According to ML-r2SCAN, FeP3O9 (space group C2221) has an electronic permittivity by r2SCAN of 2.99.

According to ML-HSE06, Lu2Te4O11 (space group C2/c, no. 15) has an electronic permittivity of 4.20.